Machine-learning estimates, not calculations

ZrO2 (space group #14), migration of the vanadium interstitial, monoclinic, charge state +2 | surrogate r2SCAN meta-GGA | migration barrier 2.76 eV
HfO2 (space group #29), migration of the Fe interstitial, polar orthorhombic, charge state +2 | ML-predicted r2SCAN meta-GGA | migration barrier 2.63 eV
Sc2O3 (space group Ia-3), Sb migration by the interstitial mechanism, bixbyite, charge +3 | surrogate r2SCAN meta-GGA | migration barrier 1.87 eV
BeO (space group #186), migration of the As interstitial, wurtzite, charge state -1 | ML-predicted HSE06 hybrid DFT | migration barrier 1.21 eV
MgO (space group Fm-3m), Cu migration by the interstitial mechanism, rock-salt, charge 0 | estimated HSE06 hybrid DFT | migration barrier 0.26 eV
Ge (space group #227), migration of the P interstitial, diamond-cubic, charge state +3 | surrogate r2SCAN meta-GGA | migration barrier 1.13 eV
ZnO (space group #186), Nb–vacancy pair moving on the Zn sublattice, wurtzite, charge state 0 | estimated r2SCAN meta-GGA | migration barrier 1.48 eV
La2O3 (space group #164), migration of the Zr interstitial, hexagonal, charge state +2 | surrogate r2SCAN meta-GGA | migration barrier 1.59 eV
GeO2 (space group #136), migration of the Mo interstitial, rutile, charge state +1 | ML-HSE06 hybrid DFT | migration barrier 1.37 eV
TiO2 (space group #136), migration of the Au interstitial, rutile, charge state +2 | surrogate r2SCAN meta-GGA | migration barrier 0.69 eV
GaP (space group F-43m), Mo migration by the interstitial mechanism, zinc-blende, charge +2 | ML-estimated r2SCAN meta-GGA | migration barrier 1.29 eV
Y2O3 (space group #206), migration of the Ti interstitial, bixbyite, charge state 0 | ML-estimated r2SCAN meta-GGA | migration barrier 1.57 eV
GaN (space group #186), migration of the Zr interstitial, wurtzite, charge state +4 | surrogate r2SCAN meta-GGA | migration barrier 1.65 eV
ordered Hf0.5Zr0.5O2 (space group #7), migration of the Fe interstitial, ordered ferroelectric, charge state +3 | surrogate HSE06 hybrid DFT | migration barrier 2.57 eV
Al2O3 (space group #167), S–vacancy pair moving on the O sublattice, corundum, charge state -2 | estimated r2SCAN meta-GGA | migration barrier 5.25 eV
SiC (space group #186), migration of the Ti interstitial, 4H, charge state +3 | ML-r2SCAN meta-GGA | migration barrier 2.4 eV